Properties predicted by machine learning for possibly hypothetical materials

compound, functional, remark, result
CdMgTe (62.5% Cd)/CdSeTe (93.75% Te) heterojunction (substrate: In0.75Al0.25Sb(001)), ML-HSE06 with spin–orbit coupling, this method failed a lab check, VBO (Cd0.625Mg0.375Te − CdSe0.0625Te0.9375) -0.24 eV
GaAs/Zn0.25Cd0.3125Mg0.4375Se heterojunction (substrate: AlAs(001)), ML-HSE06 with spin–orbit coupling, this method failed a lab check, VBO (GaAs − Zn0.25Cd0.3125Mg0.4375Se) 1.15 eV
MgSeTe (93.75% Te)/HgCdTe (68.75% Hg) heterojunction (substrate: CdTe(001)), ML-HSE06 with spin–orbit coupling, this method failed a lab check, VBO (MgSe0.0625Te0.9375 − Hg0.6875Cd0.3125Te) -0.95 eV
InAs/HgMgS (62.5% Hg) heterojunction (substrate: InP(110)), ML-HSE06 with spin–orbit coupling, this method failed a lab check, VBO (InAs − Hg0.625Mg0.375S) 1.25 eV
SiGe (96.875% Ge)/SiGe (84.375% Ge) heterojunction (substrate: Si(110)), ML-HSE06 with spin–orbit coupling, this method failed a lab check, VBO (Si0.03125Ge0.96875 − Si0.15625Ge0.84375) 0.15 eV
ZnO/In0.0625Al0.6875Ga0.25N heterojunction (substrate: ZnO(10−10)), ML-HSE06 with spin–orbit coupling, this method failed a lab check, VBO (ZnO − In0.0625Al0.6875Ga0.25N) 0.35 eV
Hg0.1875Zn0.8125S0.75Te0.25/In0.3125Al0.6875As on GaAs(001), ML-HSE06 with spin–orbit coupling, this method failed a lab check, VBO (Hg0.1875Zn0.8125S0.75Te0.25 − In0.3125Al0.6875As) -0.41 eV
InGaAs (68.75% In)/GaAsSb (43.75% Sb) heterojunction (substrate: GaAs(001)), ML-HSE06 with spin–orbit coupling, this method failed a lab check, VBO (In0.6875Ga0.3125As − GaAs0.5625Sb0.4375) -0.33 eV
InP/GaAs0.4375P0.1875Sb0.375 on In0.9375Ga0.0625As(001), ML-HSE06 with spin–orbit coupling, this method failed a lab check, VBO (InP − GaAs0.4375P0.1875Sb0.375) -0.70 eV
In0.3125Ga0.6875As0.75Sb0.25/InGaP (93.75% In) heterojunction (substrate: InP(001)), ML-HSE06 with spin–orbit coupling, this method failed a lab check, VBO (In0.3125Ga0.6875As0.75Sb0.25 − In0.9375Ga0.0625P) 0.70 eV
In0.75Ga0.25As0.4375P0.5625/InAs heterojunction (substrate: InP(001)), ML-HSE06 with spin–orbit coupling, this method failed a lab check, VBO (In0.75Ga0.25As0.4375P0.5625 − InAs) -0.35 eV
AlGaAs (18.75% Al)/Al0.5Ga0.5As0.75P0.25 heterojunction (substrate: AlAs(001)), ML-HSE06 with spin–orbit coupling, this method failed a lab check, VBO (Al0.1875Ga0.8125As − Al0.5Ga0.5As0.75P0.25) 0.26 eV
Ge/GaAsP (31.25% P) heterojunction (substrate: InP(001)), ML-HSE06 with spin–orbit coupling, this method failed a lab check, VBO (Ge − GaAs0.6875P0.3125) 0.53 eV
ZnCdSe (56.25% Zn)/Zn0.125Mg0.875S0.375Se0.625 heterojunction (substrate: InP(001)), ML-HSE06 with spin–orbit coupling, this method failed a lab check, VBO (Zn0.5625Cd0.4375Se − Zn0.125Mg0.875S0.375Se0.625) 0.86 eV
GaP/Si0.5Ge0.5 on Sn(110), ML-HSE06 with spin–orbit coupling, this method failed a lab check, VBO (GaP − Si0.5Ge0.5) -0.43 eV
CdMgS (31.25% Cd)/SiGe (81.25% Ge) heterojunction (substrate: GaAs(110)), ML-HSE06 with spin–orbit coupling, this method failed a lab check, VBO (Cd0.3125Mg0.6875S − Si0.1875Ge0.8125) -2.40 eV